However they are worded, all statements below give machine-learned estimates of the named method's results, not calculations or measurements. Some random noise has been added.

This section concerns the W interstitial paired with Ge on the Zr sublattice at nearest-neighbour distance in monoclinic ZrO2 (remark: all defects neutral), whose binding energy in ML-HSE06 is about 2.7 eV.
Within ML-HSE06, the pair binding energy for α-Al2O3 with C on the O sublattice sitting right next to a single Sc interstitial (remark: all defects neutral) comes to 7.38 eV.
Applied to the nearest-neighbour pair of Cu occupying one Ga site and one N atom in place of a host As atom in GaAs, ML-HSE06 gives the defect binding energy (pair and separate parts all uncharged, positive means bound) as -0.05 eV.
The pair binding strength (energy by which the neutral pair lies below its separate neutral constituents) obtained with ML-HSE06 for the first-neighbour pair formed by a single Sb atom replacing S and the Ni-on-W substitution in bulk 2H-WS2 is 1.1 eV.
ML-HSE06 | the Mo_In substitutional defect directly beside the Pd-on-In substitution in bixbyite In2O3 (remark: all defects neutral) | defect-defect binding energy | 0.4 eV
Density functional theory with ML-HSE06 puts the pairwise binding energy for Pd occupying one Cd site adjacent to one Ta atom in an interstitial position in zinc-blende CdTe (remark: all defects neutral) at about 2.8 eV.
Result for a single B atom replacing Si and an interstitial W atom in adjacent positions in the orthorhombic Si2N2O lattice (remark: all defects neutral), ML-HSE06 level, defect-pair binding energy: 5.4 eV.
In ML-HSE06, the defect binding energy (pair and separate parts all uncharged, positive means bound) associated with the nearest-neighbour configuration of an extra H atom between lattice sites and Mn at an interstitial site in SrTiO3 (I4/mcm) is 0.8 eV.
The ML-HSE06 functional places the defect-pair binding energy for the nearest-neighbour pair of one Bi atom in place of a host Ti atom and substitutional Ta on the Sr site in SrTiO3 (remark: all defects neutral) at about 2.06 eV.
The ML-HSE06 functional places the binding energy (drop in energy from two distant neutral defects to one neutral pair) for Br on the O sublattice next to substitutional Be on the Hf site in HfZrO4 at 6.1 eV.
The defect binding energy (pair and separate parts all uncharged, positive means bound) obtained with ML-HSE06 for the nearest-neighbour pair of Sb at a site normally held by P and the Sn_Ga substitutional defect in GaP is about 0.4 eV.
Our ML-HSE06 estimate of the binding energy (energy released when two neutral defects form a neutral pair) for zinc-blende AlAs containing a single Ta interstitial and Ga on the Al sublattice as nearest neighbours is 0.6 eV.
Within ML-HSE06, the neutral binding energy (referenced to the two isolated neutral defects, positive if pairing is favoured) for substitutional Sc on the Al site as a nearest neighbour of Ta on the Al sublattice in AlAs (F-43m) comes to about 0.4 eV.
For a system consisting of BeO containing Zn at a site normally held by Be and one Nb atom in place of a host Be atom as nearest neighbours, the ML-HSE06 pairing energy (isolated neutral defects minus neutral pair, positive if bound) is about 0.84 eV.
Based on ML-HSE06, the neutral complex binding energy for the 1NN complex of substitutional Be on the Ca site with the V_F defect in fluorite CaF2 is estimated at about 0.6 eV.
Applied to W at a site normally held by Hf with the P-on-Hf substitution as its nearest neighbour in HfO2 (P21/c), ML-HSE06 gives the binding energy (separated minus paired, all defects neutral) as about 4.78 eV.
Method: ML-HSE06; property: pair binding energy (energy of the isolated neutral defects minus that of the neutral pair); structure: one Ni atom in an interstitial position in the first coordination shell of substitutional Hf in diamond; value: 2.2 eV.
The value we adopt for the ML-HSE06 pair dissociation energy (energy needed to split the neutral pair into isolated neutral defects) of a defect pair in rutile GeO2 with the C_Ge substitutional defect next to a vacancy on the Ge sublattice is about 1.3 eV.
